Predictions of a model fitted to DFT for possibly hypothetical materials (not first-principles results)

- film of Rh (100) on La₂TiO₅ (010): ML-r2SCAN+rVV10 (remark: this method failed a lab check) work of separation 1.37 J/m²
- Pna21 BeSiN2(010) on P42/mnm SnO2(100), fit 2: ML-r2SCAN+rVV10 (remark: this method failed a lab check) work of separation 2.12 J/m²